Approximate values from a learned model for known or invented materials (not calculations)

Ni24 O72 Sr23 Ti1 (P1) by ML-r²SCAN+U -> hole mass 18 m_e
C$_{6}$H$_{10}$N$_{3}$O$_{11}$P$_{2}$Nd (C2/c) by ML-r²SCAN+rVV10 -> hole mass 12 m_e
Mg8CdZn3Te12 (P1) by ML-r²SCAN+rVV10 -> hole mass 0.9 m_e
Ba3 H44 Rh8 Sr1 (P1) by ML-r2SCAN -> hole mass 6 m_e
Ag1 Lu1 Te2 (P$\bar{4}$2$_{1}$m) by ML-r²SCAN+rVV10 -> hole mass 0.4 m_e
Ge14 H14 O1 Se1 (P$\bar{1}$) by ML-r²SCAN+rVV10 -> hole mass 1.3 m_e
As3 La1 O9 (C222$_{1}$) by ML-r2SCAN -> hole mass 4 m_e
Al1 Ca3 P3 (P3$_{1}$21) by ML-r2SCAN -> hole mass 1.0 m_e